Throughout this document, values are a machine-learned model's estimates of what the named functional would produce, not calculations or measurements. Some random noise has been added.

Modelling a Cu_Si-Mg_Si pair in zinc-blende Si0.5Ge0.5 (F-43m, no. 216, compositionally ordered alloy) with ML-predicted DFT-HSE06, one finds that the binding energy Eb for neutral defects (positive means attraction) is 0.59 eV.
If you need the total association energy (energy released when the vacancy and all dopants come together, all species neutral) for a cluster of three B and one Sn substituted next to a vacancy in Ge, ML-predicted DFT-HSE06 gives 1.15 eV.
When the complex formed when W at an interstitial site joins a cluster of one N substituted next to a vacancy in Si is treated with ML-predicted DFT-HSE06, the incremental binding energy (separate cluster and interstitial minus the combined complex, all neutral) is 3.29 eV.
The ML-predicted DFT-HSE06 interstitial binding energy (relative to the existing neutral cluster and a distant neutral interstitial, positive if bound) for a vacancy whose nearest neighbours include four B in diamond-cubic Ge after capturing the O interstitial is about 2.86 eV.
ML-predicted DFT-HSE06 | the (Zn_{i}–Y_{Ge}) defect complex in diamond-cubic germanium | binding energy (positive if they attract) (between neutral defects) | about 3.3 eV
The ML-predicted DFT-HSE06 pair binding energy (neutral pair from neutral constituents, isolated defects minus complex) for a nearest-neighbor Cl<sub>i</sub>–Ag<sub>i</sub> pair in diamond-cubic germanium (Fd-3m) is 0.93 eV.
Applied to Ca on Ge's site next to Ni on Si's site in zinc-blende SiGe (F-43m, an ordered alloy), ML-predicted DFT-HSE06 gives the binding energy Eb for neutral pair from neutral constituents (positive means attraction) as 1.9 eV.
For the Sc-Li pair (Sc_{Si}–Li_{Si}) in Si, the complex binding energy (neutral defects, > 0 is attractive) expected from ML-predicted DFT-HSE06 is about 3.1 eV.
For a system consisting of a single BSeV defect in diamond-cubic Ge (Fd-3m, No. 227), the ML-predicted DFT-HSE06 total complex binding energy (summed formation energies of the neutral constituents minus that of the neutral cluster) is about 2.59 eV.
For Cd$_{\mathrm{Si}}$-Ba$_{\mathrm{Ge}}$ in zinc-blende SiGe (ordered mixed crystal), ML-predicted DFT-HSE06 gives the E$_{bind}$ (energy cost of separating the pair) for neutral defects as about 1.6 eV.
The E_b (neutral pair from neutral constituents, energy cost of separating the pair) obtained with ML-predicted DFT-HSE06 for the complex formed by a Mn interstitial and a vanadium interstitial in zinc-blende Si0.5Ge0.5 (long-range-ordered alloy) is 1.2 eV.
ML-predicted DFT-HSE06 trap binding energy (last interstitial only, all species neutral, positive if trapped) for Na at an interstitial site added to the vacancy-centred C4V cluster in diamond-cubic Ge (Fd-3m): 4.0 eV.
For a system consisting of diamond cubic Si containing Pt at an interstitial site attached to a vacancy with four B on neighbouring lattice sites, the ML-predicted DFT-HSE06 capture energy (drop in energy on adding one neutral interstitial to the neutral cluster) is about 3.8 eV.
